The (10-10) surface of K3TeCl (R-3c) was studied in ML-r2SCAN, where its IP equals 3.36 eV.

CsSn2Cl5 (#2) was studied in ML-r2SCAN, where its high-frequency dielectric constant equals 3.74.